ML-r2SCAN+rVV10 predicts that a dilute Pd solute in Sb in R-3m has a heat of solution ΔH_sol from the pure element of 0.13 eV. ML-DFT (r2SCAN) predicts that a dilute Pb dopant in body-centered cubic molybdenum has a heat of solution ΔH_sol from the pure element of 2.03 eV. ML-DFT (r2SCAN) gives a dilute Ag dopant in bcc copper a heat of solution ΔH_sol from the pure element of 0.66 eV. ML-DFT (r2SCAN) predicts that a dilute Sr dopant in titanium (Ti) in No. 194 has a heat of solution ΔH_sol from the pure element of 3.34 eV. ML-DFT (r2SCAN) predicts that a dilute Se solute in Zr in Im-3m has a heat of solution ΔH_sol from the pure element of -1.37 eV. ML-DFT (r2SCAN) predicts that a dilute V dopant in iridium (Ir) in No. 225 has a heat of solution ΔH_sol from the pure element of -2.01 eV. ML-DFT (r2SCAN) gives a dilute O solute in In in Fm-3m a heat of solution ΔH_sol from the pure element of -0.97 eV.